Estimates, from a fitted model

Thanks — so P2<sub>1</sub>3 WGe has an ML-estimated lattice parameter a of 0.5374 nm, right?